Learned estimates of DFT results for known or invented materials (not simulated directly).

We ran ML-r2SCAN on the ordered CaTe0.75S0.25 (100) surface (P2/c) and found that its surface energy is 0.38 J/m².
When Li6ZnF8 (I4/mmm) is calculated with ML-HSE06, the electronic permittivity is 2.00.
When amorphous S27Si73 is calculated with ML-r²SCAN with HSE06's shift (remark: a learned potential made the glass; this method failed a lab check), the estimated Tauc gap is 1.59 eV.
We ran ML-r²SCAN+rVV10 on amorphous Nb0.72Hf0.28O2.36 (remark: a learned potential made the glass) and found that its Young's modulus is 82 GPa.
When Pnma strontium zinc oxide (001)/P4mm barium titanate (110), lattice match 2 is calculated with ML-r²SCAN+rVV10 (remark: this method failed a lab check), the work of separation is 2.04 J/m².
When the BaCuAlF7 (10-1) surface (C2/c) is calculated with ML-r²SCAN+U, the ionization energy is 7.78 eV.
When amorphous Al0.66Si0.24La0.1OxNy (N/(N+O) = 0.09) is calculated with ML-r²SCAN+rVV10 (remark: a learned potential made the glass), the Young's modulus is 125 GPa.
We ran ML-r2SCAN on Ni4Ir3 (Immm) and found that its formation energy is 0.06 eV per atom.
When I4/mcm diiron boride (001)/P-421m barium trisulfide (001) is calculated with ML-r²SCAN+rVV10 with HSE06 band edges (remark: this method failed a lab check), the electron barrier is 1.00 eV.
We ran ML-r²SCAN+rVV10 on amorphous Ge33S13Sb31Te23 (remark: a learned potential made the glass) and found that its formation energy is 0.04 eV/atom.
We ran ML-r2SCAN on RaF4 (P21/m) (remark: without LO-TO splitting) and found that its highest zone-center phonon is 526 cm⁻¹.
We ran ML-r2SCAN on amorphous Ni71Cr19Ca10 (remark: a learned potential made the glass; the modulus is about 15% above a fully relaxed glass's) and found that its Young's modulus is 96 GPa.
We ran ML-r2SCAN on amorphous B15N29O8Si48 (ρ = 2.405 g/cm³) (remark: a learned potential made the glass) and found that its static dielectric constant is 11.5.
When Cl(O) in ScNbO4 (Pnc2) (in the growth that favours it most) is calculated with ML-r²SCAN with HSE06 band edges (remark: further charges may be stable), the formation energy with Fermi level in mid gap is 0.71 eV.
When the (111) surface of BiSbTe3 (P2/m) (from the bulk band edges) is calculated with ML-HSE06, the ionization energy is 4.88 eV.
We ran ML-r2SCAN on the RbCa2Au4 (031) surface (Immm) and found that its work function is 2.71 eV.
We ran ML-r²SCAN+rVV10 with HSE06 band edges on N(Te) in ZnTe (in the growth that favours it most) (remark: further charges may be stable) and found that its formation energy with Fermi level in mid gap is 1.61 eV.
We ran ML-r²SCAN+rVV10 on the (101) surface of Ga2Te3 (I41md) and found that its ionization energy is 5.35 eV.
We ran an ML model of the study of adsorption in HSE06 (starting from r²SCAN's structures) on the (100) surface of La2SiO5 (P21/c) and found that its adsorption energy of H by HSE06 is 1.37 eV.
We ran ML-r2SCAN on Zn2Ga5TcRu2O10 (P4/mmm) and found that its shear modulus is 83 GPa.
When the ZrVPd6 (001) surface (P4/mmm) is calculated with ML-r2SCAN, the work function is 4.32 eV.
We ran ML-r²SCAN+D3 on amorphous Ga14S71Se15 (remark: a learned potential made the glass) and found that its formation energy is -0.14 eV/atom.
When I4/mmm Pt2Si(100) on I4/mmm Ba2HfS4(001) is calculated with ML-r²SCAN+rVV10 with HSE06 band edges (remark: this method failed a lab check), the electron barrier is -0.34 eV.
When H(i) in In2Ga3CuS8 (Cmc21) is calculated with an ML model of the study of a defect (r²SCAN+rVV10, against HSE06's band edges) (remark: further charges may be stable), the defect's formation energy in mid-gap, under the growth that favours it is 1.12 eV.